Estimates for ideal, clean interfaces

GaAs(110) (F-43m) on top of LaScO3(001) (Pnma) | ML-estimated r2SCAN+rVV10 | work of separation: 1.41 J/m²
Ta(111) (Im-3m) on top of NbRh3(111) (Pm-3m) | ML-estimated r2SCAN+rVV10 | work of separation: 4.69 J/m²
Mo3Te4(10-11) (R-3) on top of HfO2(001) (Pbca) | ML-estimated r2SCAN+rVV10 (remark: this method failed a lab check: work of separation) | work of separation: 0.74 J/m²
TaN(100) (Fm-3m) on top of TbTe(100) (Fm-3m) | ML-estimated r2SCAN+rVV10 | work of separation: 1.25 J/m²
LaZn5(11-21) (P6/mmm) on top of SrPd5(11-21) (P6/mmm) | ML-estimated r2SCAN+rVV10 | work of separation: 3.78 J/m²
NiTe2(0001) (P-3m1) on top of Ho2O2Se(0001) (P-3m1) | ML-estimated r2SCAN+rVV10 (remark: this method failed a lab check: work of separation) | work of separation: 0.53 J/m²
Ga(001) (Cmce) on top of NiS(11-20) (R3m) | ML-estimated r2SCAN+rVV10 | work of separation: 1.28 J/m²
NbSb2(001) (C2/m) on top of LiCl(100) (Fm-3m) | ML-estimated r2SCAN+rVV10 (remark: this method failed a lab check: work of separation) | work of separation: 0.69 J/m²
Ir(110) (Fm-3m) on top of Bi2O2Se(103) (I4/mmm) | ML-estimated r2SCAN+rVV10 (remark: this method failed a lab check: work of separation) | work of separation: 2.31 J/m²
P-6m2 NbN(10-10) on R-3m KNdTe2(0001) | ML-estimated r2SCAN+rVV10 (remark: this method failed a lab check: work of separation) | work of separation: 0.43 J/m²
PtCoO2(0001) (R-3m) on top of MgB9N(0001) (R-3m) | ML-estimated r2SCAN+rVV10 (remark: this method failed a lab check: work of separation) | work of separation: 5.82 J/m²
BaZnF4(110) (Cmc21) on top of MgO(100) (Fm-3m) | ML-estimated r2SCAN+rVV10 | work of separation: 0.85 J/m²